Machine-learning estimates, not calculations

## gallium nitride, Cl interstitial defect complexed with a Li interstitial defect
ML-estimated hybrid DFT (HSE06) results
binding energy (positive if they attract) (Fermi level at mid-gap): -0.06 eV

## α-quartz silica, C incorporated on the Si sublattice complexed with a vanadium interstitial defect
surrogate hybrid DFT (HSE06) results
binding energy (positive if they attract) (C_Si(0) + vanadium_i(0) → C_Si–vanadium_i(0)): 1.84 eV

## magnesium oxide, Zn incorporated on the Mg sublattice complexed with a Co interstitial defect
ML-predicted hybrid DFT (HSE06) results
binding energy (positive if they attract) (between neutral defects): 0.51 eV

## 4H-SiC (space group P63mc), B on Si's site next to Bi on C's site
surrogate hybrid DFT (HSE06) results
binding energy (positive if they attract) (Fermi level at the conduction band's bottom): 1.01 eV

## monoclinic hafnia (space group P21/c, #14), Ag incorporated on the Hf sublattice complexed with S incorporated on the O sublattice
ML-predicted hybrid DFT (HSE06) results
binding energy (positive if they attract) (Ag_Hf(-3) + S_O(0) → Ag_Hf–S_O(-3)): 1.11 eV

## germanium, substitutional B complexed with substitutional F
ML-estimated hybrid DFT (HSE06) results
binding energy (positive if they attract) (B_Ge(-1) + F_Ge(+1) → B_Ge–F_Ge(0)): 0.45 eV

## α-quartz germania (space group P3121, #152), Cd incorporated on the Ge sublattice complexed with Si incorporated on the Ge sublattice
estimated hybrid DFT (HSE06) results
binding energy (positive if they attract) (Cd_Ge(-2) + Si_Ge(0) → Cd_Ge–Si_Ge(-2)): 0.22 eV

## silicon, Fe interstitial defect complexed with a vanadium interstitial defect
estimated hybrid DFT (HSE06) results
binding energy (positive if they attract) (between neutral defects): 0.74 eV